Estimates, from a fitted model

ML-estimated highest phonon frequency [cm⁻¹]
Rb₂Se₂ = 221
KNiH₃ = 1316
CuIr₂O₀.₀₄S₃.₉₆ = 422
Sr2Ni7Hg = 265
BaCoInCuO₅ = 673
Rb₃PrAl₄H₁₈ = 1805
Na₃Y₃Si₅Cl₂O₁₅ = 1085
hexagonal W₀.₄Co₀.₆C₁.₀₀₇ (P6̄m2, #187) = 813